Q: What does ML-r2SCAN+rVV10 with HSE06 band edges give for the 1L-WSSe (Se side down)/Ag(110) interface (remark: this method failed a lab check)?
A: The n-type SBH is 0.64 eV.

Task: estimate the ML-r2SCAN+rVV10 with HSE06 band edges result for the 1L-GeS/Ga(010) interface (remark: this method failed a lab check).
Answer: n-type SBH 1.03 eV

Task: estimate the ML-r2SCAN+rVV10 with HSE06 band edges result for the 1L-WSe$_2$/Au(110) interface (remark: this method failed a lab check).
Answer: n-type SBH 0.72 eV

Task: estimate the ML-r2SCAN+rVV10 with HSE06 band edges result for the 1L-phosphorene/Mo(110) interface (remark: this method failed a lab check).
Answer: n-type SBH 0.61 eV

Q: What does ML-r2SCAN+rVV10 with HSE06 band edges give for the 1L-SnSe$_2$/Ag(111) interface (remark: this method failed a lab check)?
A: The n-type SBH is 0.00 eV.

Q: What does ML-r2SCAN+rVV10 with HSE06 band edges give for monolayer h-BN on Bi(0001) (remark: this method failed a lab check)?
A: The n-type SBH is 2.83 eV.

Task: estimate the ML-r2SCAN+rVV10 with HSE06 band edges result for the 1L-BiOBr/Ni(111) interface (remark: this method failed a lab check).
Answer: n-type SBH -0.49 eV

Q: What does ML-r2SCAN+rVV10 with HSE06 band edges give for the 1L-PtS$_2$/RuO$_2$(110) interface (remark: this method failed a lab check)?
A: The n-type SBH is 1.32 eV.

Q: What does ML-r2SCAN+rVV10 with HSE06 band edges give for the 1L-ZrSe$_2$/VSe$_2$ interface (remark: this method failed a lab check)?
A: The n-type SBH is 0.36 eV.

Task: estimate the ML-r2SCAN+rVV10 with HSE06 band edges result for the 1L-GeS/TaN(110) interface (remark: this method failed a lab check).
Answer: n-type SBH 1.22 eV

Q: What does ML-r2SCAN+rVV10 with HSE06 band edges give for the 1L-GaTe/NbN(100) interface (remark: this method failed a lab check)?
A: The n-type SBH is 0.28 eV.

Task: estimate the ML-r2SCAN+rVV10 with HSE06 band edges result for monolayer α-In2Se3 (tetrahedral In down) on Ti(0001) (remark: this method failed a lab check).
Answer: n-type SBH 0.63 eV

Task: estimate the ML-r2SCAN+rVV10 with HSE06 band edges result for monolayer ZrS3 on IrTe2 (remark: this method failed a lab check).
Answer: n-type SBH 0.43 eV

Task: estimate the ML-r2SCAN+rVV10 with HSE06 band edges result for the 1L-BiOI/IrO$_2$(110) interface (remark: this method failed a lab check).
Answer: n-type SBH 0.02 eV

Task: estimate the ML-r2SCAN+rVV10 with HSE06 band edges result for the 1L-PbI$_2$/Cu(100) interface (remark: this method failed a lab check).
Answer: n-type SBH -0.16 eV

Task: estimate the ML-r2SCAN+rVV10 with HSE06 band edges result for the 1L-phosphorene/Mo(111) interface (remark: this method failed a lab check).
Answer: n-type SBH 0.85 eV